Values estimated by a neural network for real and hypothetical materials (not calculations):

ML-r2SCAN+rVV10 run on InRhS3 in I41/amd finished: shear modulus = 30.0 GPa
ML-r²SCAN run on LiCaBeAlS4 in Pc (remark: without LO-TO splitting) finished: top optical phonon = 559 cm-1
ML-r²SCAN run on TiNbN in P4/mmm, neutral nitrogen vacancy defect, N-rich finished: defect formation energy = 3.70 eV
ML-r2SCAN+rVV10 run on Os (0001)/single-layer InSe contact finished: unrelaxed work of separation = 2.15 J/m²